Machine-learning estimates, not calculations

orthorhombic SrGa₂Te₄(110)/hexagonal BN(0001) by ML-estimated r²SCAN+rVV10 → W_sep 0.22 J/m^2
cubic YH₂(111)/tetragonal ZnF₂(100) by ML-estimated r²SCAN+rVV10 (remark: this method failed a lab check: work of separation) → W_sep 1.35 J/m^2
bcc Ta(110)/perovskite YScO₃(100) by ML-estimated r²SCAN+rVV10 (remark: this method failed a lab check: work of separation) → W_sep 2.19 J/m^2
cubic ScPt₃(100)/tetragonal ZnGa₂Te₄(100) by ML-estimated r²SCAN+rVV10 (remark: this method failed a lab check: work of separation) → W_sep 1.64 J/m^2